Estimated by a model fitted to DFT

Within ML-HSE06, Re replacing a Ga atom paired with interstitial Fe in monoclinic Ga2O3 is found to have a binding energy (attraction positive) for Re_Ga(+2) + Fe_i(+1) → Re_Ga–Fe_i(+3) of -0.87 eV.